# Machine-learning estimates for materials that may not exist (not simulated directly)

| compound | space group | theory | heat of formation [eV per atom] |
|---|---|---|---|
| CaEuH2I2 | #99 | ML-r2SCAN+rVV10 | -1.33 |
| Pr2UO5 | #62 | ML-DFT (r2SCAN) | -3.62 |